Formula, Space group, Method, Optical dielectric constant calculated with r2SCAN
Li2Nd7C7O9, "F222, #22", ML-r2SCAN meta-GGA, 5.71